| Crystal | Space group | Theory | Remark | Estimated electronic band gap [eV] |
|---|---|---|---|---|
| Tb9Ce2CBr13 | I-4m2 | ML-HSE06 | 4f levels left out | 0.00 |
| orthorhombic In₄TeSe₅ | Imma, no. 74 | ML-HSE06 | - | 0.21 |
| orthorhombic K₂AgVTe₄ | Fddd, no. 70 | an ML model of an optimally tuned hybrid with spin-orbit coupling | - | 1.47 |
| tetragonal Ca₂CdCu₂Sn₂Se₄S₄ | I-42m, no. 121 | ML-HSE06 | - | 1.79 |
| CrCo2Ni6Te18 | Cmcm | ML-HSE06 | - | 0.00 |
| monoclinic TlCl₅ | Cm, no. 8 | ML-HSE06 | - | 3.07 |
| YV2O4F | Pmmn | ML-HSE06 | - | 2.75 |
| rhombohedral KBa₉Ca₆Cu₉P₁₂ | R3m, no. 160 | ML-HSE06 | - | 0.08 |
| Mg3Ga12As14 | P3m1 | ML-HSE06+D3 | - | 1.03 |
| orthorhombic KScBr₄ | Cmmm, no. 65 | ML-HSEsol | - | 3.92 |
| monoclinic NaHTiOF₄ | P2₁, no. 4 | ML-HSE06 | - | 5.94 |
| tetragonal NiZn₂Pt₉ | P4/mmm, no. 123 | ML-HSE06 | - | 0.00 |
| monoclinic TaNbAl₂O₈ | Pm, no. 6 | ML-HSE06 | - | 4.08 |
| Sn2P2O7 | P21/c | ML-HSE06 | - | 4.60 |
| Sr2Pt3O8 | R-3m | ML-GW (G0W0@r²SCAN) | - | 2.64 |
| hexagonal Cs₃Ga₂F₉ | P6₃/mmc, no. 194 | ML-HSE06 | - | 8.37 |
| cubic BaSr₇La₈Co₈Ti₈O₄₈ | F-43m, no. 216 | ML-PBE0 | - | 4.29 |
| xanthoconite Ag₃AsS₃ | - | ML-DD-r²SCANH with spin-orbit coupling | - | 2.47 |
| monoclinic YTe₂ | C2/m, no. 12 | ML-HSE06 | - | 0.71 |
| monoclinic Pr₁₄Si₇Te₇NO₃₀ | P2₁/c, no. 14 | ML-HSE06 | 4f levels left out | 0.87 |
| rhombohedral Al₃FeAg₄Ir₈O₂₄ | R-3m, no. 166 | ML-HSE06 | - | 0.21 |
| monoclinic MgHf₃S₆ | C2/m, no. 12 | ML-HSE06 | - | 0.00 |
| triclinic C₁₁H₁₄N₃O₅As | P-1, no. 2 | ML-HSE06 | - | 3.89 |
| monoclinic In₂GaP₃ | Cc, no. 9 | ML-HSE06 | - | 1.71 |